Approximate values: calculated results with some random noise added.

We report the approximate r2SCAN meta-GGA E_f^vac for vacancy-assisted diffusion of substitutional Ru on Ti sites in hcp Ti as 2.2 eV.
At the approximate r2SCAN meta-GGA level, the E_f^vac for vacancy-assisted diffusion of substitutional In on Cu sites in fcc Cu is 0.61 eV.
We report the approximate r2SCAN meta-GGA E_f^vac for vacancy-assisted diffusion of substitutional Mo on Cu sites in fcc Cu as 1.51 eV.
Applied to vacancy-assisted diffusion of substitutional Ru on Cu sites in fcc Cu, approximate r2SCAN meta-GGA gives the E_f^vac as about 0.8 eV.
For vacancy-assisted diffusion of substitutional Ge on W sites in bcc W, the E_f^vac expected from approximate r2SCAN meta-GGA is 3.87 eV.
Approximate r2SCAN meta-GGA E_f^vac for Zn migration by the vacancy mechanism in Pt (Fm-3m, fcc, on Pt's site, paired with a vacancy of Pt): about 0.7 eV.
The approximate r2SCAN meta-GGA number for the E_f^vac of vacancy-assisted diffusion of substitutional Re on Au sites in fcc Au is about 0.5 eV.
Density functional theory with approximate r2SCAN meta-GGA puts the E_f^vac for vacancy-assisted diffusion of substitutional Cu on Ru sites in hcp Ru at 2.68 eV.
Note that the approximate r2SCAN meta-GGA E_f^vac for Re migration by the vacancy mechanism in Cu (Fm-3m, fcc, on Cu's site, paired with a vacancy of Cu) (remark: The lowest form has the vacancy as far from the guest as the definition allows, so they may repel, and be kept together only by the definition) is 1.9 eV.
Density functional theory with approximate r2SCAN meta-GGA puts the E_f^vac for vacancy-assisted diffusion of substitutional vanadium on Ag sites in fcc Ag at 1.12 eV.
Here the E_f^vac for vacancy-assisted diffusion of substitutional vanadium on Ag sites in fcc Ag is given by approximate r2SCAN meta-GGA as about 0.6 eV.
Based on approximate r2SCAN meta-GGA, the E_f^vac for vacancy-assisted diffusion of substitutional Ge on Au sites in fcc Au is estimated at about 0.5 eV.
When vacancy-assisted diffusion of substitutional Pt on Ni sites in fcc Ni is treated with approximate r2SCAN meta-GGA, the E_f^vac is about 1.5 eV.
The approximate r2SCAN meta-GGA functional places the E_f^vac for Al migration by the vacancy mechanism in Cu (Fm-3m, fcc, on Cu's site, paired with a vacancy of Cu) at 1.4 eV.
The approximate r2SCAN meta-GGA result for the E_f^vac of Ga migration by the vacancy mechanism in Ag (Fm-3m, fcc, on Ag's site, paired with a vacancy of Ag) is 0.7 eV.
The approximate r2SCAN meta-GGA value of the E_f^vac for vacancy-assisted diffusion of substitutional Zr on Rh sites in fcc Rh is about 1.49 eV.
Result for vacancy-assisted diffusion of substitutional Nb on Ta sites in bcc Ta, approximate r2SCAN meta-GGA level, E_f^vac: about 3.06 eV.
